Formula	Space group	Theory	Total (electronic + ionic) dielectric constant
YSc3Br12	P63/m, No. 176	ML-r2SCAN+rVV10 and HSE06	6.9
LaSc16Bi7Au8O48	Ibca, No. 73	ML-r2SCAN and r2SCAN+rVV10	25.0
SrAg2SiSeS3	P1, No. 1	ML-r²SCAN	12.9
Mg4Co4Cu3HgO12	P-1	ML-r2SCAN+U, with PBEsol+U's ε∞	13.1
RbZrAgGe2SeS6	P-6, No. 174	ML-r2SCAN and r2SCAN+rVV10	11.1
Mg2GeSiN4	I4/m, No. 87	ML-r²SCAN	8.7
iron(III) oxyfluoride	P63/mmc, No. 194	ML-r2SCAN+U and HSE06	12.5
CZGeS	I-42m, No. 121	ML-r²SCAN	10.4
BeCdSi2As4	I-4	ML-r2SCAN and r2SCAN+rVV10	12.2
Na2HfTe3	C2/c, No. 15	ML-r2SCAN and r2SCAN+rVV10	19.1
Ca3SnSe4	P4/mmm, No. 123	ML-r2SCAN and r2SCAN+rVV10	71
InGa5O8F2	C2/m	ML-PBEsol+U	10.6
Cs3Tl3Ga3Si3S13	P-1, No. 2	ML-r2SCAN+rVV10 and PBEsol+U	11.8
CuMg2GaSe4	I-42m, No. 121	ML-r²SCAN	8.5
Li2FeTe2WO9	P21/m, No. 11	ML-r2SCAN+U and HSE06	14.1
Na4Cr4Si2Ag2Se13	P-1, No. 2	ML-r²SCAN	13.9
C10H8CdCl4N2	P-1, No. 2	ML-r2SCAN+rVV10 and HSE06	4.60
Y7GaO12	C2/c, No. 15	ML-r²SCAN	13.6
Al3SiW2O12	I41md, No. 109	ML-r²SCAN	20.6
RbSmO2	P63/mmc	ML-r²SCAN	15.0
KTaO3	R-3	ML-r²SCAN	11.3
EuBi2O4Cl	P4/mmm	ML-r²SCAN	24.7
indium(II) oxide	P63mc, No. 186	ML-r2SCAN+rVV10	9.8
Ba5In2Se6	R-3m, No. 166	ML-r2SCAN and r2SCAN+rVV10	13.9